Surrogate-model predictions

With ML-predicted HSE06, we obtain for the nearest-neighbour configuration of Sn occupying one Mg site and In substituting for Mg in rock-salt MgO (remark: shallow levels aren't counted) a ε(-1/-2) referenced to the valence band edge of 6.48 eV.